Surrogate-model predictions

Calculations on the interface between CuZn(110) and SrO(110) with surrogate r²SCAN+rVV10 (remark: this method failed a lab check: a work of adhesion's change between two substrates) yield an ideal work of separation (W_sep) of 1.32 J/m².